Within ML-r²SCAN, cubic SbNi₄Al [F-43m] is found to have an elastic anisotropy (universal index) of 0.3.

Ca2VWO6 [I4/m] was studied in ML-r2SCAN+U, where its elastic anisotropy (universal index) equals 0.4.

C9H13ClNO2P [P-1] was studied in ML-r2SCAN+rVV10, where its elastic anisotropy (universal index) equals 2.8.

monoclinic I₃Zn₂PtO₆ [Pm] was studied in ML-r²SCAN, where its elastic anisotropy (universal index) equals 1.4.

tetragonal Sn-Pd-Cu compound SnPd₂Cu [P4/mmm] was studied in ML-r²SCAN, where its elastic anisotropy (universal index) equals 2.2.

Within ML-r²SCAN, monoclinic Ca₃Hf₂Mg₂₁Co₃Ni [C2/m] is found to have an elastic anisotropy (universal index) of 1.1.

Within ML-r²SCAN, hexagonal SrZnGe (strontium zinc germanide) [P-6m2] is found to have an elastic anisotropy (universal index) of 0.3.

Within ML-r²SCAN, BaSr3O8 [P-3c1] is found to have an elastic anisotropy (universal index) of 0.4.